Output of a DFT surrogate for real and hypothetical materials:

## a-Nb0.7Hf0.3O2.35 gate dielectric on Si
ML-r²SCAN with hybrid band edges results
remark: a learned potential made the glass; this method failed a lab check
electron barrier: 0.3 eV

## Si(SO4)2 (Immm)
ML-r²SCAN+rVV10 results
formation energy: -1.6 eV/atom

## trigonal Ti6In2SiO10 (P3m1), (0001) surface plane
ML-r2SCAN meta-GGA results
work function: 4.2 eV

## hexagonal K2Ge3Te4 (P6_222)
ML-r2SCAN meta-GGA results
mean lattice thermal conductivity with one isotope of each element at 300 K by the Boltzmann equation in r2SCAN: 0.4 W/(m K)